Estimates from a network trained on simulations (not calculations)

[ML-r²SCAN] Cu5Ga4MgTe12 (P-43m, No. 215): unscreened intraband plasma energy = 2.3 eV
[ML-r²SCAN] BiCuPt2 (Fm-3m, No. 225): unscreened intraband plasma energy = 5.9 eV
[ML-r²SCAN] Ti3IrCa2Ge4 (P-4m2, No. 115): unscreened intraband plasma energy = 2.5 eV
[ML-r²SCAN+rVV10] Ta6BiTe8 (R-3, No. 148): unscreened intraband plasma energy = 1.7 eV